| crystal | symmetry | case | functional | remark | result |
|---|---|---|---|---|---|
| Ba3Ca6V7BiO28 | P212121, no. 19 | (001) surface | ML-DFT-r2SCAN | - | ionization potential (IP) 5.78 eV |
| amorphous HfO2-SiO2-Al2O3 (26.3 mol% SiO2 and 5.3 mol% Al2O3, balance HfO2) | - | - | ML-r2SCAN+rVV10 | a learned potential made the glass | formation energy E_f -3.46 eV atom⁻¹ |
| HfNiGa | P-62m | neutral Ni vacancy, Ni-rich | ML-DFT-r2SCAN | - | formation energy 1.78 eV |
| amorphous SiO2/HfO2 with an oxide layer of 75% Ag and 25% Gd | - | - | ML-DFT-r2SCAN | a learned potential made the glass; this method failed a lab check; the HfO2 is largely crystalline | Vt shift -0.887 V |
| Sr2Hf3Zr2Ge3O18 | C2221, no. 20 | - | ML-DFT-r2SCAN | - | bulk elastic modulus 153 GPa |
| Sr2RhIrIn4 | Amm2, no. 38 | (010) surface | ML-DFT-r2SCAN | - | E_vac − EF 3.41 eV |
| TlNbI3Br3 | R3, no. 146 | - | ML-r2SCAN+rVV10 | - | predicted bandgap 0.98 eV |
| CuSiTeS | I212121 | - | ML-r2SCAN+rVV10 | - | hole effective mass 0.70 m0 |
| RhPb on ZnO(000-1) | - | - | ML-r2SCAN with HSE06 band edges | this method failed a lab check | n-type Schottky barrier height 0.82 eV |
| Li4Zn2GaTaS8 | P-42m | (111) surface | ML-DFT-r2SCAN | - | surface energy 0.45 J m⁻² |
| Cr3Si deposited on ZnO(0001) | - | - | ML-r2SCAN with HSE06 band edges | this method failed a lab check | n-type Schottky barrier height -0.36 eV |
| C4H6ON3Cd | P21/c, no. 14 | - | ML-DFT-HSE06 | - | predicted bandgap 5.39 eV |
| Nb3Sn deposited on GaN(000-1) | - | - | ML-DFT-r2SCAN | - | energy per unit interface area 0.50 J m⁻² |
| Y3Ta3Ti2WO18 | Pna21, no. 33 | - | ML-DFT-r2SCAN | without LO-TO splitting | highest optical phonon frequency at Γ 856 cm-1 |
| NbO2Br bilayer | - | - | ML-r2SCAN+rVV10 | this method failed a lab check | energy per unit area required to separate the layers 0.251 J m⁻² |
| NaAg3Sn4Ge3Si3As12 | R3, no. 146 | - | ML-r2SCAN+rVV10 | - | predicted bandgap 0.36 eV |